Surrogate-model predictions

## m-HfO2, nearest-neighbour pair of the N_i defect and the O monovacancy
estimated HSE06 results
remark: shallow levels aren't counted
+5/+4 ionization level above the VBM: 0.64 eV

## 3C-SiC (F-43m), single Si interstitial with one Cl atom in place of a host C atom as its nearest neighbour
surrogate HSE06 results
remark: shallow levels aren't counted
thermodynamic +2/+1 level above the valence band: 1.27 eV